Estimates for ideal, clean interfaces

compound  method  remark  work per unit area to separate the interface into two free surfaces [J/m2]
LaMg3(110) on a ScGe(010) substrate  ML-estimated r2SCAN+rVV10  -  1.49
bcc W(110) on a Sb2S3(100) substrate  ML-estimated r2SCAN+rVV10  this method failed a lab check: work of separation  2.39
Ta4AlC3(0001) on a V2MoO8(010) substrate  ML-estimated r2SCAN+rVV10  this method failed a lab check: work of separation  3.89
GaAsO4(01-12) on a KI(100) substrate  ML-estimated r2SCAN+rVV10  -  0.36
Ti5Al2C3(0001) on a PrPt2(111) substrate  ML-estimated r2SCAN+rVV10  -  3.79
Ni3B(011) on a BaNb2O6(010) substrate  ML-estimated r2SCAN+rVV10  this method failed a lab check: work of separation  1.41
HfN(100) on a Zr3AlN(001) substrate  ML-estimated r2SCAN+rVV10  -  2.64
Pnnm CrB4(100) on Pnma IrGe(011)  ML-estimated r2SCAN+rVV10  -  4.1
Hf2Te(100) on an YH2(110) substrate  ML-estimated r2SCAN+rVV10  -  1.48
LaSeF(0001) on a Ge2Sb2Te5(0001) substrate  ML-estimated r2SCAN+rVV10  -  0.3
HfB2(0001) on a Ge4As2Te7(0001) substrate  ML-estimated r2SCAN+rVV10  this method failed a lab check: work of separation  2.28
PtTe(0001) on a TaTe4(100) substrate  ML-estimated r2SCAN+rVV10  -  0.38